| formula | method | remark | work of separation [J m-2] |
|---|---|---|---|
| C2221 Y3TaO7(100) on C2/m Ta2Te3(20-1) | ML-r2SCAN+rVV10 | this method failed a lab check | 0.43 |
| GaPO₄ (0001)/MgMoN₂ (0001) junction | ML-r2SCAN+rVV10 | this method failed a lab check | 3.49 |
| ScAl₃ (111)/V (111) junction | ML-r2SCAN+rVV10 | this method failed a lab check | 3.58 |
| NaBr (100)/ScPt₃ (110) junction | ML-r2SCAN+rVV10 | this method failed a lab check | 0.96 |
| ZnGa₂O₄ (100)/CaSe (100) junction | ML-r2SCAN+rVV10 | this method failed a lab check | 1.35 |
| Ag₃PO₄ (110)/cubic BaH₂ (110) junction | ML-r2SCAN+rVV10 | this method failed a lab check | 1.74 |
| R-3 Mo3Te4(10-11) on Fm-3m YN(100) | ML-r2SCAN+rVV10 | this method failed a lab check | 0.79 |
| TiN (100)/Fe₂AlSi₂ (112̄0) (P3̄m1) junction | ML-r2SCAN+rVV10 | this method failed a lab check | 1.80 |
| I4/mcm Ni2B(211) on Pm-3m Pd3Sn(100) | ML-r2SCAN+rVV10 | this method failed a lab check | 3.81 |
| C2/c Y2MoO6(010) on P-3m1 CaMg2As2(0001) | ML-r2SCAN+rVV10 | this method failed a lab check | 0.99 |
| C2/c Lu2SiO5(20-1) on P4/mmm Sr2Nb5O9(001) | ML-r2SCAN+rVV10 | this method failed a lab check | 1.51 |
| ZrPtGe (001)/GaAs (100) junction, lattice match 2 | ML-r2SCAN+rVV10 | this method failed a lab check | 2.31 |
| Cu₃Al (100)/La₂Si₂O₇ (001) junction | ML-r2SCAN+rVV10 | this method failed a lab check | 0.95 |
| HfSiO₄ (110)/SnSe₂ (0001) junction | ML-r2SCAN+rVV10 | this method failed a lab check | 0.26 |
| SrSe (100)/InGaSb₂ (100) [zincblende (110)] junction | ML-r2SCAN+rVV10 | this method failed a lab check | 0.36 |
| R-3m Bi(01-12) on P-4m2 InGaAs2(100) [zincblende (110)] | ML-r2SCAN+rVV10 | this method failed a lab check | 0.53 |
| P6322 Ni3N(0001) on C2/m Ga2O3(100) | ML-r2SCAN+rVV10 | this method failed a lab check | 1.35 |
| Ru₅Si₃ (100)/In₂Se₃ (101̄0) junction | ML-r2SCAN+rVV10 | this method failed a lab check | 1.99 |
| Li (100)/AlN (112̄0) junction | ML-r2SCAN+rVV10 | this method failed a lab check | 1.53 |
| C2/m Ga4GeO8(20-1) on Pm-3m SrTiO3(110) | ML-r2SCAN+rVV10 | this method failed a lab check | 1.20 |
| CuInO₂ (011̄2)/AlGaAs₂ (001) [zincblende (100)] junction | ML-r2SCAN+rVV10 | this method failed a lab check | 0.95 |
| R-3m KPrS2(10-14) on P-4m2 CdZnTe2(100) [zincblende (110)] | ML-r2SCAN+rVV10 | this method failed a lab check | 0.40 |
| Pt (100)/ScVO₄ (101) junction | ML-r2SCAN+rVV10 | this method failed a lab check | 1.04 |
| P63/mmc BN(0001) on Fd-3m LaNi2(111) | ML-r2SCAN+rVV10 | this method failed a lab check | 0.66 |